Wherever a method is named below, the value is a machine-learned estimate of what it would give, not a calculation or measurement. Some random noise has been added.

The predicted defect binding energy (pair and separate parts all uncharged, positive means bound) for the Na interstitial as a nearest neighbour of an interstitial Pd atom in TiO2 (I41/amd), using ML-HSE06, is 0.80 eV.
The ML-HSE06 pairing energy (isolated neutral defects minus neutral pair, positive if bound) for a single Se atom replacing O adjacent to one Co atom in place of a host Be atom in wurtzite BeO is 1.7 eV.
The entry for the As vacancy and an extra Ni atom between lattice sites on neighbouring sites in zinc-blende AlAs records the ML-HSE06 binding energy (drop in energy from two distant neutral defects to one neutral pair) as 2.7 eV.
In ML-HSE06, the pairwise binding energy associated with Ni occupying one Al site adjacent to an extra H atom between lattice sites in LaAlO3 (remark: all defects neutral) is 1.5 eV.
ML-HSE06 predicts the binding energy (energy released when two neutral defects form a neutral pair) for the Ba_Al substitutional defect and the Pt-on-La substitution side by side in rhombohedral LaAlO3 to be 1.36 eV.
The predicted pairing energy (isolated neutral defects minus neutral pair, positive if bound) for an interstitial Fe atom in the first coordination shell of the Ni interstitial in wurtzite GaN, using ML-HSE06, is 2.30 eV.
Note that the ML-HSE06 neutral binding energy (referenced to the two isolated neutral defects, positive if pairing is favoured) for Cr at a site normally held by Zn directly beside Mn on the Zn sublattice in wurtzite ZnO is 0.13 eV.
The binding energy (drop in energy from two distant neutral defects to one neutral pair) obtained with ML-HSE06 for the Ta-on-In substitution directly beside substitutional N on the O site in bixbyite In2O3 is 2.6 eV.
The neutral binding energy (referenced to the two isolated neutral defects, positive if pairing is favoured) that ML-HSE06 assigns to a complex of As occupying one Si site and La occupying one Si site at nearest-neighbour separation in 4H-SiC is 2.5 eV.
What does ML-HSE06 give for the pair binding energy (energy of the isolated neutral defects minus that of the neutral pair) of Fe substituting for B in the first coordination shell of the Bi-on-N substitution in bulk hexagonal BN? about 4.1 eV.
The ML-HSE06 pairwise binding energy for a defect pair in bulk 2H-WS2 with substitutional Ta on the W site next to the Br-on-S substitution (remark: all defects neutral) is about 1.4 eV.
If you need the pairing energy (isolated neutral defects minus neutral pair, positive if bound) for the P-on-O substitution and the Bi-on-O substitution side by side in rutile SnO2, ML-HSE06 gives about 0.9 eV.
The ML-HSE06 value of the defect-pair binding energy for Mo at a site normally held by Zn as a nearest neighbour of an extra Zn atom between lattice sites in ZnS (F-43m) (remark: all defects neutral) is 1.5 eV.
We report the ML-HSE06 pair binding energy for S substituting for N next to a single Be atom replacing Al in wurtzite AlN (remark: all defects neutral) as about 5.6 eV.
The predicted pairing energy (isolated neutral defects minus neutral pair, positive if bound) for Ca substituting for Cd paired with a single H atom replacing Te at nearest-neighbour distance in CdTe, using ML-HSE06, is 0.2 eV.
The entry for the Mo interstitial directly beside the O monovacancy in BeO (remark: all defects neutral) records the ML-HSE06 pairwise binding energy as about 2.5 eV.
For the binding energy (energy released when two neutral defects form a neutral pair) of a defect pair in bixbyite In2O3 with a single Zr interstitial next to Cu substituting for In, ML-HSE06 yields 4.60 eV.
The ML-HSE06 neutral binding energy (referenced to the two isolated neutral defects, positive if pairing is favoured) for a single Ag atom replacing C directly beside a single Co interstitial in diamond is 4.96 eV.
